Neither calculated nor measured, every value below is a machine-learned model's estimate of what the named method would find. Some random noise has been added.

[ML-DFT (r2SCAN)] The segregation energy for the N interstitial sitting between the CuZn film and the germanium(111) surface (remark: an idealized interface) is -1.4 eV.
The ML-DFT (r2SCAN) data give the interface segregation energy for an extra Co atom between lattice sites placed at the amorphous titanium dioxide-on-silicon(100) interface (remark: an idealized interface; a learned potential made the glass) as about -0.65 eV.
The table lists the ML-DFT (r2SCAN) segregation energy (dopant energy at the best interface site minus that inside the semiconductor) for one Ta atom in an interstitial position at the buried interface of niobium diboride-covered silicon(110) (remark: an idealized interface) as about -2.1 eV.
In this work, the segregation energy (negative when the best interface site is more stable than a site inside the semiconductor) for a substitutional Ga atom at the plane of contact between lead (fcc) and silicon(110) (remark: an idealized interface) at the ML-DFT (r2SCAN) level is -0.65 eV.
